Surrogate-model predictions

| Formula | Symmetry | Case | Functional | Result |
|---|---|---|---|---|
| zinc-blende GaAs | - | Si_Ga-W_Ga complex | ML-estimated HSE06 | pair binding energy (Si_Ga(+1) + W_Ga(+2) → Si_Ga–W_Ga(+3)) -0.53 eV |
| InGaZnO4 | P2/m | 1NN complex of Ti on the Zn sublattice with the Ba_Zn substitutional defect, an ordered alloy | ML-HSE06 | binding energy of the pair in charge state +2 0.2 eV |
| alpha-quartz SiO2 | - | vacancy of O next to interstitial Cu | ML-estimated HSE06 | binding energy of the neutral pair 1.78 eV |
| wurtzite GaN | - | 1NN complex of substitutional Zn on the Ga site with a single Cd atom replacing Ga | ML-HSE06 | energy lowering upon pairing, Cd_Ga(-1) + Zn_Ga(-1) → Cd_Ga–Zn_Ga(-2) -0.49 eV |
| HfZrO4 | Pc | Ca in place of one Zr atom paired with In substituting for Hf, an ordered alloy | ML-predicted HSE06 | energy lowering upon pairing, Ca_Zr(0) + In_Hf(+1) → Ca_Zr–In_Hf(+1) 0.81 eV |
| 2H-AlN | - | substitutional phosphorus on the nitrogen sublattice beside a calcium atom occupying an aluminum site | ML-HSE06 | charge-neutral pair binding energy 0.69 eV |
| monoclinic HfO2 | - | substitutional Si on the Hf site adjacent to Mo substituting for Hf | surrogate HSE06 | binding energy of the pair in charge state +2 0.7 eV |
| 4H-SiC | P63mc | single N atom replacing Si and the Be_Si substitutional defect on neighbouring sites | ML-HSE06 | energy gain upon Be_Si(-2) + N_Si(0) → Be_Si–N_Si(-2) 0.43 eV |